Approximate values from a learned model for possibly hypothetical materials (not calculations):

Formula & Symmetry & Case & Functional & Remark & Result \\
\hline
amorphous germanium-silicon-arsenic (17 at.% Ge, 50 at.% Si and 33 at.% As) & - & - & ML-hybrid DFT (HSE06) & a learned potential made the glass & predicted bandgap energy with band tails omitted 1.92 eV \\
GaN covered by a-Al$_{0.7}$Co$_{0.3}$O$_{1.5}$ & - & - & ML-r2SCAN with hybrid band edges & a learned potential made the glass; this method failed a lab check & electron barrier height 1.90 eV \\
a-HfO$_2$ with a Co$_3$Hf overlayer & - & - & ML-DFT (r2SCAN) & a learned potential made the glass; this method failed a lab check & Φ$_m$,eff 3.89 eV \\
Zn on amorphous Al2O3 & - & - & ML-DFT (r2SCAN) & a learned potential made the glass; this method failed a lab check & Φ$_m$,eff 3.88 eV \\
Re2 Si1 & I4/mmm & - & ML-DFT (r2SCAN) & - & elastic shear modulus 173 GPa \\
YTiTaO6 & P-31c & - & ML-hybrid DFT (HSE06) & without LO-TO splitting & top zone-centre optical mode 782 1/cm \\
Co/β-Ga$_2$O$_3$ (100) & - & - & ML-DFT (r2SCAN) & - & interfacial energy per unit area (γ$_{int}$) 2.71 J m⁻² \\
Al1 Bi1 Ru2 Se7 Sn1 & P4/mmm & point defect $\mathrm{V_{Se}}^{×}$, μ_Se at the Se-rich limit & ML-HSE06+D3 & - & energy of formation 2.36 eV \\
Sr2NiMoO6 & Fm-3m & at 300 K & ML-r2SCAN+U & - & isotopically pure κ$_{ph}$ 3.8 W/(m·K) \\
Al5 In3 O12 & Ia$\bar{3}$d & - & ML-DFT (r2SCAN) & - & static ε$_r$ 13.9 \\
K1 Sb1 & P2$_1$/c & point defect $\mathrm{Co_{Sb}}$ & ML-r2SCAN+rVV10 with HSE06 band edges & further charges may be stable & ε(0/-) − E$_v$ 0.91 eV \\
iron-zinc-boron metallic glass (59 at.% Fe, 17 at.% Zn and 24 at.% B) & - & - & ML-DFT (r2SCAN) & a learned potential made the glass; the modulus is about 15% above a fully relaxed glass's & tensile modulus 158 GPa \\